Compound	Space group	Case	Theory	Remark	Result
amorphous Ge29Sb23Se35Ga13	-	-	ML-r2SCAN+rVV10	a learned potential made the glass	formation energy -0.15 eV/atom
trigonal Al3SiGeN3	P3m1, trigonal	-	ML-DFT (r2SCAN)	-	predicted band gap 0.41 eV
tetragonal KTcO4	I41/a, tetragonal	W substitutional on Tc (W_Tc)	ML-DD-RSH-CAM	further charges may be stable	transition level above valence band (0/-1) 4.12 eV
monoclinic HfTi4SnPb2O13	Cc, monoclinic	-	ML-DFT (r2SCAN)	-	bulk modulus 87 GPa
glassy 34.2Al2O3–65.8ZnO (mol%)	-	-	ML-r2SCAN+rVV10	a learned potential made the glass	Young's modulus 114 GPa
rhombohedral RbScS2	R-3m, rhombohedral	300 K	ML-r2SCAN+rVV10	-	isotopically pure lattice thermal conductivity 5.0 W/(m K)
monoclinic Tl4As8P2Pt2Se16S5	P21/c, monoclinic	-	ML-r2SCAN+rVV10	-	bulk modulus 20.6 GPa
(131)-oriented orthorhombic BPt5 surface	Cmmm, orthorhombic	-	ML-DFT (r2SCAN)	-	surface energy 1.55 J/m²
glassy Ge32Ga19As49	-	-	an ML model of a learned potential	-	density 4.82 g/cm³
(10-12)-oriented hexagonal ReH2 surface	P63/mmc, hexagonal	-	ML-DFT (r2SCAN)	-	work function 4.85 eV
orthorhombic VHf3N	Pmn21, orthorhombic	-	ML-DFT (r2SCAN)	-	shear modulus 84 GPa
orthorhombic V3O7	I212121, orthorhombic	-	ML-r2SCAN+U	-	hole mass 7.3 m_e
monoclinic Ba2Zr3H2S9	C2/m, monoclinic	-	ML-hybrid DFT (HSE06)	-	electronic permittivity 5.52
AlAuO3	Pbcm	at 300 K	ML-DFT (r2SCAN)	-	isotopically pure lattice thermal conductivity 19.2 W/(m K)
trigonal Ca4Mg2As2Te3	P-3m1, trigonal	-	ML-r2SCAN+rVV10	-	bulk modulus 47.1 GPa
amorphous La67Mo33 oxynitride with 88% N	-	-	ML-r2SCAN+rVV10	a learned potential made the glass	density 6.41 g/cm³